Approximate values: calculated results with some random noise added.

The short answer is that the approximate r²SCAN+rVV10 with HSE06 band edges electron barrier from the lower sheet into the upper for a GaSe/MoSe₂ van der Waals heterostructure is 0.4 eV.
The approximate HSE functional places the segregation energy (from the interior of GaSb) for H as an interstitial at the interface of InAs on GaSb(001) (1.33×10¹⁴ per cm²) at -0.01 eV.
For the C_Si defect at film site 11 of Si/a-Ti₀.₅₀Si₀.₅₀ interface sample 7 (coordination environment: 7 Ti, 2 Si), the approximate r²SCAN (VASP, relaxed, k points: 4) shift of the electron barrier is -0.1 eV.
Approximate r²SCAN predicts the energy relative to the main interface site (in place of Si, in the second atomic layer of Si) for S in place of Si at the interface of GaP on Si(001) (1.69×10¹⁴ per cm²) to be about 0.01 eV.
The predicted work of separation for P63/mmc NiAs(10-10) on Fm-3m LiCl(100) (remark: this method failed a lab check: work of separation), using approximate r²SCAN+rVV10, is 0.2 J/m².
Using approximate HSE, we find that the metastable transition level above valence band (+1/0) for the phosphorus–germanium complex (P_Si–Ge_Si) in beta-Si₃N₄ is about 4.24 eV.
The approximate r²SCAN prediction for the segregation energy (from the interior of Si) of an interfacial Sn_Ge or Sn_Si defect in the Si₀.₅Ge₀.₅/Si(001) heterostructure (1.69×10¹⁴ per cm²) (remark: the alloy is an ordered stand-in) is about -0.07 eV.
In this work, the metastable transition level below conduction band (0/-1) for Al on Ti's site next to Na on Sr's site in tetragonal SrTiO3 (I4/mcm) (remark: sensitive to the host's soft mode; the perfect host can distort, which the reference lacks; the host may rearrange around Al_Ti–Na_Sr(0)) at the approximate HSE level is about 1.83 eV.
